Surrogate-model predictions

{"formula": "hexagonal GaN", "case": "S_N-C_i pair", "xc": "ML-HSE06", "binding energy (positive if they attract) (Fermi level at mid-gap) [eV]": -0.48}
{"formula": "zinc-blende SiGe", "sg": "F-43m", "case": "Ga substituting for Ge paired with an extra, interstitial H atom, an ordered alloy", "xc": "surrogate HSE06", "fixed-charge binding energy for Ga_Ge(-1) + H_i(-1) → Ga_Ge–H_i(-2) [eV]": -0.33}
{"formula": "θ-Al2O3", "case": "one N atom in an interstitial position with the Si_Al substitutional defect as its nearest neighbour", "xc": "estimated HSE06", "fixed-charge binding energy for Si_Al(+1) + N_i(+2) → Si_Al–N_i(+3) [eV]": -1.26}
{"formula": "anatase TiO2", "case": "complex of Al at a Ti site and K at a Ti site", "xc": "estimated HSE06", "binding energy (positive if they attract) (Fermi level at mid-gap) [eV]": 0.52}
{"formula": "quartz (SiO2)", "sg": "P3221", "case": "P_O-Cu_i complex", "xc": "surrogate HSE06", "reaction energy gain for P_O(0) + Cu_i(+1) → P_O–Cu_i(+1) [eV]": 1.23}
{"formula": "monoclinic HfO2", "case": "Fe interstitial adjacent to substitutional La on the Hf site", "xc": "ML-predicted HSE06", "complex binding energy for total charge +1 [eV]": 0.81}